Pd$_{17}$Sn$_9$(001) surface (space group Cm, no. 8) by ML-DFT-r2SCAN → surface energy γ 1.12 J m⁻²
O$_9$V$_4$(010) surface (space group C2/c, no. 15) by ML-DFT-r2SCAN → surface energy γ 0.57 J m⁻²
FeN$_{16}$Pt$_7$(10$\bar{1}$4) surface (space group R$\bar{3}$, no. 148) by ML-DFT-r2SCAN → surface energy γ 1.56 J m⁻²
ordered In$_{0.2}$Al$_{0.8}$Sb(130) surface (space group I$\bar{4}$, no. 82) by ML-DFT-r2SCAN → surface energy γ 0.65 J m⁻²
B$_2$GdIr$_2$(001) surface (space group I4/mmm, no. 139) by ML-DFT-r2SCAN → surface energy γ 1.76 J m⁻²
HgZnTe2 (space group Cm), (310) surface by ML-DFT-r2SCAN → surface energy γ 0.22 J m⁻²
Ge$_2$Mn$_3$O$_{10}$(10$\bar{1}$) surface (space group Cm, no. 8) by ML-DFT-r2SCAN → surface energy γ 1.14 J m⁻²
AgCu$_4$Sc$_5$(001) surface (space group P4/mmm, no. 123) by ML-r2SCAN+rVV10 → surface energy γ 1.61 J m⁻²